ML estimates:

ML-r2SCAN+rVV10 run on amorphous La21.8Al7Zr5.4Sc4.7O61.1 (remark: a learned potential made the glass) finished: Young modulus = 97 GPa
an ML model of the study of a defect (r2SCAN, against HSE06's band edges) run on calcium hafnium oxide Ca2HfO4 in Pbam, #55, O-site P (P_O) (remark: further charges may be stable) finished: E_form (mid-gap Fermi level, growth conditions favoring the defect) = 3.36 eV
ML-r2SCAN with hybrid band edges run on a-Al0.5B0.5O0.91N0.39/Ge insulator-semiconductor interface (remark: a learned potential made the glass; this method failed a lab check) finished: ΔEc (barrier for electrons) = 3.46 eV
ML-r2SCAN+rVV10 run on C12H22O6Zn in P-1, #2 finished: mh = 9.6 m0
ML-r2SCAN+rVV10 run on Cd4Br3Cl3F2 in C2/m, #12 finished: electron band mass = 0.36 m0
ML-r²SCAN run on MoPtSi in Pnma finished: predicted energy gap = 0.00 eV
ML-r2SCAN+rVV10 with HSE06 band edges run on P4/mbm Nb3B2(100) on P-3m1 HfSe2(0001) (remark: this method failed a lab check) finished: φBn = 0.17 eV
ML-r2SCAN+U+rVV10 run on Sr2GeO4 in Fd-3m, (311) surface finished: surface formation energy = 0.89 J m⁻²
ML-r2SCAN+rVV10 run on Mg2V3Te8H5 in R3m (remark: without LO-TO splitting) finished: highest phonon wavenumber at q = 0 (without LO–TO splitting) = 1837 cm^-1
ML-r2SCAN+rVV10 run on GaNi16Ir16Rh7 intermetallic in P-6m2, #187 finished: predicted energy gap = 0.00 eV
ML-HSE run on LuBiO3 in P21/c, (210) surface, from the bulk band edges finished: ionization potential (IP) = 5.86 eV
ML-r2SCAN+rVV10 with HSE06 band edges run on Fm-3m SrO(100) on Fd-3m MgSc2S4(110) finished: valence band step from MgSc2S4 to SrO = 0.21 eV
ML-r²SCAN run on CoFeSi glass (atomic ratio Co:Fe:Si = 41:36:23) (remark: a learned potential made the glass; the modulus is about 15% above a fully relaxed glass's) finished: Young modulus = 171 GPa
ML-r²SCAN run on LuB2 on Si(110) finished: interface energy per unit area = 1.18 J m⁻²
ML-r2SCAN+U on a learned potential's paths run on potassium nickel oxide K14Ni2O9 in P312, #149, migration of the K interstitial, ion charge: 1, path: the easiest finished: diffusion energy barrier = 0.42 eV
ML-r2SCAN+rVV10 run on PdSe2 in P-3m1 finished: formation energy per atom = -0.31 eV atom⁻¹
ML-r²SCAN run on KAu14Ag3 in P-3m1 finished: predicted energy gap = 0.00 eV
ML-r²SCAN run on CaBeZn10 intermetallic in Pmmm, #47 finished: formation energy per atom = -0.10 eV atom⁻¹
ML-r2SCAN with HSE06 band edges run on H-terminated diamond (110) contacted by ScAs (remark: this method failed a lab check) finished: φBn = 4.52 eV
ML-r²SCAN run on cerium platinum phosphide Ce2Pt8P in Amm2, #38, neutral vacant Ce site (Va_Ce), Ce-rich finished: E_form = 5.18 eV
an ML model of the study of adsorption in HSE06 (starting from r2SCAN's structures) run on titanium tantalum nitride Ti3TaN4 in Pm-3m, #221, (100)-oriented surface finished: HSE06 adsorption energy of H = -0.45 eV
ML-r2SCAN+rVV10 run on amorphous Zr32.2B8.1O26.3N33.5 (remark: a learned potential made the glass) finished: density = 5.18 g cm⁻³
ML-r2SCANh run on SrYAlTiO6 in P42/n, #86 finished: predicted energy gap = 4.30 eV
ML-r²SCAN run on magnesium aluminum telluride MgAl2Te4 in Fd-3m, #227 (remark: without LO-TO splitting) finished: highest phonon wavenumber at q = 0 (without LO–TO splitting) = 314 cm^-1